Within ML-DFT (r2SCAN), rhombohedral Zr$_2$PdAl$_{16}$ in R3m, rhombohedral is found to have an absorptance averaged over the solar spectrum in the opaque limit of 27.6 %.
Within ML-DFT (r2SCAN), amorphous Co$_{36}$N$_{32}$Ir$_{27}$In$_5$ (remark: a learned potential made the glass) is found to have a mean bond length of 2.471 Å.